Machine-learning estimates, not calculations

{"formula": "InGaZnO4", "sg": "P2/m", "case": "Si on O's site next to Sr on Zn's site, an ordered alloy", "xc": "ML-estimated HSE06", "E_b (positive means attraction) for (Si(O)–Sr(Zn))⁵⁺ formed from Si(O)⁵⁺ + Sr(Zn)⁰ [eV]": 0.78}
{"formula": "4H-carborundum", "case": "F–Al complex (F(C)–Al(Si))", "xc": "ML-predicted HSE06", "E_b (positive means attraction) for p-type limit, E_F = E_v [eV]": 2.13}
{"formula": "bulk 2H-tungsten(IV) selenide", "case": "interstitial Cr diffusion, q = +3", "xc": "ML-r2SCAN", "migration barrier [eV]": 1.33}
{"formula": "AlAs (aluminium arsenide)", "case": "Ta–Mo complex (Ta(Al)–Mo(Al))", "xc": "ML-HSE06", "E_b (positive means attraction) for neutral defects [eV]": 0.46}